Approximate values from a learned model for known or invented materials

compound  functional  remark  result
amorphous Ti0.69B0.31O1.082N0.509  ML-r2SCAN+rVV10  a learned potential made the glass  formation energy -2.44 eV/atom
largely disordered Lu3Pd on amorphous HfO2 with 2 O/nm² between them  ML-DFT-r2SCAN  a learned potential made the glass  unrelaxed work of separation 4.48 J/m²